Estimates, from a fitted model

Columns: ML-estimated direct gap [electron volts]; ML-estimated θ_D [K]
Sr3Fe4O9, 2.23, 430
Tb4S3N2, 2.16, 290
SiGeTe3, 0.94, 160
Co0.3Nd0.7N (#225), 0.76, 390
Ga1.3Fe0.7O3, 3.23, 580
BiCu3Te3, 0.46, 160
Sn0.98Ge0.02S, 1.29, 220
Rb2SeO3, 5.54, 200
CsAl2Br7, 5.76, 110
CaBeSi2N4, 5.46, 820
IrSi3Ga3, 1.04, 380
Sc4Se3N2, 2.00, 350
InWN3 (#161), 2.44, 360
K2LuI5, 4.01, 110